Surrogate-model predictions

- diamond (C), first-neighbour pair formed by P on the C sublattice and an extra K atom between lattice sites: ML-estimated HSE06 energy released by the reaction P_C(+1) + K_i(+1) → P_C–K_i(+2) -1.4 eV